Properties predicted by machine learning for known or invented materials.

## crystalline Zr3TiN4 on a HfO2 substrate
ML-r2SCAN results
remark: a learned potential made the glass
unrelaxed work of adhesion: 2.15 J/m2

## non-crystalline P19.1Ta9.4O71.4
ML-r2SCAN results
remark: a learned potential made the glass
ε(0): 9.2

## Sr3In2Ga4Se12 [I4mm]
ML-r²SCAN+rVV10 results
effective mass (holes): 1.68 m₀

## Sb(0001) contact on In4Se3(010)
ML-r²SCAN+rVV10 with HSE06 band edges results
remark: this method failed a lab check
Schottky barrier Φn: 0.22 eV

## Na3MgNp2O6 [P-1, No. 2]
ML-HSE06 results
estimated electronic band gap: 1.91 eV

## non-crystalline germanium-arsenic-antimony (21 at.% Ge, 54 at.% As and 25 at.% Sb)
an ML model of a learned potential results
specific mass: 5.20 g/cm^3

## Sr2LaWO6 [C2/m]
ML-r²SCAN+U results
shear modulus G: 43.3 GPa

## non-crystalline Zr25.2Al6.9Ti2.4O65.5
ML-r²SCAN+rVV10 results
remark: a learned potential made the glass
formation energy per atom (E_form): -3.56 eV per atom

## manganese orthosilicate [Fd-3m, No. 227]
ML-r²SCAN+U and HSE06 results
static εr: 11.0

## B2AlN3(310) slab [Cmc2_1, No. 36], from the bulk band edges
ML-HSE06 results
ionization potential (IP): 7.10 eV

## HfCuSi [R3m, No. 160]
ML-r2SCAN results
Drude plasma energy ħΩ_p: 3.65 eV

## ordered Zn0.625Cd0.375Te0.75S0.25 [R-3, No. 148], In replacing Cd
ML-HSE06 results
remark: further charges may be stable
trap level Et − Ev (1+/0): 1.66 eV

## Au2MgSiS4 [Pmn2_1, No. 31], at 300 kelvin
ML-r2SCAN results
phonon thermal conductivity of the isotopically pure crystal: 1.12 W/mK

## MoSi2N4 monolayer supported on AuAl2(111)
ML-r²SCAN+rVV10 results
rigid work of separation: 0.30 J/m2

## Th2B(10-17) slab [R-3m, No. 166]
ML-r²SCAN+rVV10 results
work function: 3.08 eV

## C14H22Cu3O16P2 [P-1, No. 2]
ML-r²SCAN+rVV10 results
shear modulus G: 11.8 GPa

## CaSi2Ga2O8 [P-1]
ML-r2SCAN results
high-frequency relative permittivity: 2.75

## V2BC [Cmcm, No. 63]
ML-r2SCAN results
Drude plasma energy ħΩ_p: 4.20 eV

## Zr4Co3Pt [Im-3m, No. 229]
ML-r2SCAN results
formation energy from the elements: -0.47 eV per atom

## Sc6Se5 [C2/m, No. 12]
ML-HSE06 results
estimated electronic band gap: 0.00 eV

## HfTiCSb(10-10) slab [P6_3mc, No. 186]
ML-r2SCAN results
work function: 4.02 eV

## Pb4Sn2Nb2O13 [P1, No. 1]
ML-r2SCAN results
estimated electronic band gap: 2.31 eV

## AlxGa1−xSb (x = 0.375)–In0.5625Al0.1875Ga0.25As0.8125P0.1875 heterointerface, strained to Al0.4375Ga0.5625Sb (001)
ML-HSE06 + spin-orbit coupling results
remark: this method failed a lab check
conduction band offset ΔEc (positive if lower in Al0.375Ga0.625Sb): -0.90 eV

## Sr3CaSn2O6 [P-3m1]
ML-r2SCAN results
conduction-band effective mass: 0.62 m₀

## BaCu6Ge2 [P4/mmm, No. 123], germanium–barium anti-site defect pair, charge: 0
ML-r2SCAN results
swap energy ΔE_swap for two nearby atoms: 3.72 eV

## ZnTe(100) on a Ca2PI(10-14) substrate
ML-r²SCAN+rVV10 with HSE06 band edges results
valence band offset ΔEv (positive if lower in Ca2PI): 0.43 eV

## SrHfxGe1−xO3 (x = 0.75)–BaxCa1−xTiO3 (x = 0.5) heterointerface, strained to PbHf0.5Ge0.5O3 (001)
an ML model of a dielectric-dependent hybrid + spin-orbit coupling results
remark: this method failed a lab check
conduction band offset ΔEc (positive if lower in SrHf0.75Ge0.25O3): -2.62 eV

## AlGaN2(0001) covered by Sc3In
ML-r2SCAN results
γ_int: -2.17 J/m2

## KBiV4O4F16 [Pnn2, No. 34]
ML-r²SCANh results
high-frequency relative permittivity: 2.48

## La2ZrRh4As3(112) slab [P-4m2, No. 115]
ML-r2SCAN results
work function: 3.64 eV

## Mn3Pt12Sn(101) slab [P4/mmm, No. 123]
ML-r2SCAN results
E_surf: 1.91 J/m2

## Y2Mn2Ni15 [R-3m]
ML-r2SCAN results
shear modulus G: 78 GPa